Machine-learning estimates, not calculations

ML-predicted r²SCAN+rVV10 run on YCo5(0001) [P6/mmm] on InP(111)B [F-43m] (remark: this method failed a lab check: work of separation) finished: work of separation = 2.98 J/m²
ML-predicted r²SCAN+rVV10 run on FeRh(111) [Pm-3m] on MgCl2(0001) [P-3m1] (remark: this method failed a lab check: work of separation) finished: work of separation = 0.46 J/m²
ML-predicted r²SCAN+rVV10 run on KO(010) [Cmce] on BP(110) [F-43m] finished: work of separation = 0.5 J/m²
ML-predicted r²SCAN+rVV10 run on AlB2(0001) [P6/mmm] on TiRu(110) [Pm-3m] finished: work of separation = 4.6 J/m²
ML-predicted r²SCAN+rVV10 run on Ti3SiC2(10-12) [P63/mmc] on InAs(100) [F-43m] (remark: this method failed a lab check: work of separation) finished: work of separation = 1.82 J/m²
ML-predicted r²SCAN+rVV10 run on TiGe2(111) [Fddd] on LaS(100) [Fm-3m] finished: work of separation = 1.43 J/m²
ML-predicted r²SCAN+rVV10 run on ThN(111) [Fm-3m] on SiC(110) [F-43m] (remark: this method failed a lab check: work of separation) finished: work of separation = 3.65 J/m²
ML-predicted r²SCAN+rVV10 run on Fm-3m NbN(100) on Pm-3m ScAl3(100) finished: work of separation = 1.84 J/m²